Estimated by a model fitted to DFT

When interstitial C next to interstitial Cl in 4H-SiC (P63mc) is calculated with ML-estimated hybrid DFT (HSE06), the E_bind (isolated defects minus complex) for Cᵢ× + Clᵢ• -> (Cᵢ–Clᵢ)• is 1.96 eV.
When Ag on Si's site next to P on Si's site in alpha-quartz SiO2 (P3221) is calculated with ML-hybrid DFT (HSE06), the E_bind (isolated defects minus complex) for Ag_Si′ + P_Si• -> (Ag_Si–P_Si)× is 1.8 eV.
When Cl on S's site next to interstitial F in 2H-WS2 (P63/mmc) is calculated with ML-hybrid DFT (HSE06), the E_bind (isolated defects minus complex) for Fermi energy at the conduction band edge is 0.37 eV.
We ran ML-estimated hybrid DFT (HSE06) on Sr on Hf's site next to interstitial K in HfO2 (Pca21) and found that its E_bind (isolated defects minus complex) for Sr_Hf• + Kᵢ• -> (Sr_Hf–Kᵢ)•• is 0.26 eV.
When N on the Si site adjacent to an O atom occupying a N lattice site (N_Si–O_N) in beta-silicon nitride (P6₃/m, no. 176) is calculated with ML-hybrid DFT (HSE06), the E_bind (isolated defects minus complex) for neutral defects is 4.55 eV.
When a Ta atom occupying a Ti lattice site adjacent to a Zn atom occupying a Ti lattice site (Ta_Ti–Zn_Ti) in anatase titanium dioxide (I4₁/amd, no. 141) is calculated with ML-estimated hybrid DFT (HSE06), the E_bind (isolated defects minus complex) for Ta_Ti• + Zn_Ti× -> (Ta_Ti–Zn_Ti)• is 0.16 eV.
When a Te atom occupying an As lattice site adjacent to a Li interstitial (Te_As–Liᵢ) in aluminum arsenide is calculated with ML-estimated hybrid DFT (HSE06), the E_bind (isolated defects minus complex) for Fermi energy at mid-gap is -0.38 eV.
When a Ca atom occupying an Al lattice site adjacent to a Lu atom occupying an Al lattice site (Ca_Al–Lu_Al) in alpha-alumina is calculated with surrogate hybrid DFT (HSE06), the E_bind (isolated defects minus complex) for Ca_Al× + Lu_Al× -> (Ca_Al–Lu_Al)× is 0.28 eV.
We ran ML-estimated hybrid DFT (HSE06) on Br on Ge's site next to interstitial O in zinc-blende SiGe (F-43m) (an ordered alloy) and found that its E_bind (isolated defects minus complex) for Br_Ge′ + Oᵢ× -> (Br_Ge–Oᵢ)′ is 0.55 eV.
When a Li atom occupying a Zr lattice site adjacent to a Li atom occupying a Zr lattice site (Li_Zr–Li_Zr) in monoclinic zirconia (P2₁/c, no. 14) is calculated with surrogate hybrid DFT (HSE06), the E_bind (isolated defects minus complex) for Fermi level at the host's own trapped hole's level is 0.19 eV.
When a Ga atom occupying a Cu lattice site adjacent to a Mg atom occupying a Cu lattice site (Ga_Cu–Mg_Cu) in cuprous oxide (Pn-3m, no. 224) is calculated with ML-hybrid DFT (HSE06), the E_bind (isolated defects minus complex) for Ga_Cu× + Mg_Cu• -> (Ga_Cu–Mg_Cu)• is 0.31 eV.
When a Be atom occupying a Ga lattice site adjacent to a Sr atom occupying a Ga lattice site (Be_Ga–Sr_Ga) in gallium nitride is calculated with estimated hybrid DFT (HSE06), the E_bind (isolated defects minus complex) for Fermi energy at mid-gap is -0.12 eV.
We ran ML-predicted hybrid DFT (HSE06) on a substitutional Co dopant adjacent to a substitutional Se dopant (Co_C–Se_C) in carbon (Fd-3m, no. 227) and found that its E_bind (isolated defects minus complex) for neutral defects is 3.21 eV.
When a substitutional Ag dopant adjacent to a Cr interstitial (Ag_Si–Crᵢ) in silicon is calculated with estimated hybrid DFT (HSE06), the E_bind (isolated defects minus complex) for Ag_Si′ + Crᵢ• -> (Ag_Si–Crᵢ)× is 1.41 eV.
We ran estimated hybrid DFT (HSE06) on Be at an interstitial site next to a Mn-for-Y substitution in C-type yttrium oxide and found that its E_bind (isolated defects minus complex) for Mn_Y′ + Beᵢ× -> (Mn_Y–Beᵢ)′ is 0.71 eV.
When a Fe atom occupying an Al lattice site adjacent to a W atom occupying an Al lattice site (Fe_Al–W_Al) in aluminum nitride is calculated with ML-estimated hybrid DFT (HSE06), the E_bind (isolated defects minus complex) for Fe_Al× + W_Al• -> (Fe_Al–W_Al)• is 0.49 eV.
We ran surrogate hybrid DFT (HSE06) on a F atom occupying an O lattice site adjacent to a Fe interstitial (F_O–Feᵢ) in wurtzite beryllium oxide (P6₃mc, no. 186) and found that its E_bind (isolated defects minus complex) for F_O× + Feᵢ× -> (F_O–Feᵢ)× is 1.81 eV.
When a Ga atom occupying a Mo lattice site adjacent to a Nb atom occupying a Mo lattice site (Ga_Mo–Nb_Mo) in molybdenite (molybdenum disulfide) (P6₃/mmc, no. 194) is calculated with ML-predicted hybrid DFT (HSE06), the E_bind (isolated defects minus complex) for neutral defects is 0.16 eV.
We ran ML-predicted hybrid DFT (HSE06) on a Be atom occupying an In lattice site adjacent to a Si atom occupying an O lattice site (Be_In–Si_O) in bixbyite indium oxide (Ia-3, no. 206) and found that its E_bind (isolated defects minus complex) for neutral defects is 3.16 eV.
We ran ML-hybrid DFT (HSE06) on a Be atom occupying an In lattice site adjacent to a Co interstitial (Be_In–Coᵢ) in indium phosphide and found that its E_bind (isolated defects minus complex) for Be_In′ + Coᵢ•• -> (Be_In–Coᵢ)• is 1 eV.
When a B atom occupying a Hf lattice site adjacent to a K interstitial (B_Hf–Kᵢ) in ordered Hf₀.₅Zr₀.₅O₂ (Pc, no. 7) (ordered alloy phase) is calculated with ML-hybrid DFT (HSE06), the E_bind (isolated defects minus complex) for B_Hf× + Kᵢ• -> (B_Hf–Kᵢ)• is 1.06 eV.
We ran surrogate hybrid DFT (HSE06) on a substitutional Bi dopant adjacent to an O interstitial (Bi_Ge–Oᵢ) in germanium and found that its E_bind (isolated defects minus complex) for neutral defects is 0.01 eV.
We ran ML-hybrid DFT (HSE06) on Y on In's site next to a vacancy of Zn in InGaZnO4 (P2/m) (an ordered alloy) and found that its E_bind (isolated defects minus complex) for Fermi energy at the valence band edge is -0.06 eV.
We ran ML-predicted hybrid DFT (HSE06) on a Mn atom occupying a La lattice site adjacent to a Sb atom occupying a La lattice site (Mn_La–Sb_La) in hexagonal lanthanum oxide (P-3m1, no. 164) and found that its E_bind (isolated defects minus complex) for Mn_La′ + Sb_La•• -> (Mn_La–Sb_La)• is 0.58 eV.